ML estimates for known or invented materials:

cubic SrZrO3(100) on an orthorhombic Sc2Te3(001) substrate / ML-r2SCAN+rVV10 with HSE06 band edges / ΔE_v (SrZrO3 relative to Sc2Te3) -3.06 eV
cubic GaN(110) on a hexagonal InN(11-20) substrate, fit 2 / ML-r2SCAN+rVV10 with HSE06 band edges / ΔE_v (GaN relative to InN) -0.39 eV